Q: What does ML-HSE06 give for Ba₂MgS₄ (C222, orthorhombic)?
A: The predicted band gap is 2.0 eV.

Task: estimate the ML-HSE06 result for Cu₂GeSc₄Te₇Zr (Fdd2, orthorhombic).
Answer: predicted band gap 0.2 eV